Rough figures, taken from calculations and perturbed at random

Crystal	Space group	System	Method	Remark	Binding energy of the complex formed via Sr_Hf(+2) + Zr_Hf(0) → Sr_Hf–Zr_Hf(+2) [eV]
HfO2	Pca21	complex of Sr at a Hf site and Zr at a Hf site	approximate HSE06	the host may rearrange around Sr_Hf–Zr_Hf(+2); the host may rearrange around Sr_Hf(+2)	-0.15